monoclinic Ti₆AgCO₄ (space group C2/c, no. 15) by ML-DFT (r2SCAN) -> shear modulus 91 GPa